According to ML-r2SCAN meta-GGA, amorphous silicon yttrium strontium oxynitride (Si0.75Y0.14Sr0.11O1.027N0.529) (remark: a learned potential made the glass) has a predicted band gap (tail states included) of 3.55 eV.
According to ML-HSE06 hybrid DFT, amorphous Ga14S86 (remark: a learned potential made the glass) has a predicted electronic band gap ignoring tail states of 2.46 eV.
According to ML-r²SCAN+D3, amorphous Te0.49Ge0.3S0.21 (remark: a learned potential made the glass) has a predicted electronic band gap ignoring tail states of 1.11 eV.
According to ML-HSE06 hybrid DFT, amorphous S0.56Ge0.32Se0.12 (remark: a learned potential made the glass) has a predicted electronic band gap ignoring tail states of 2.88 eV.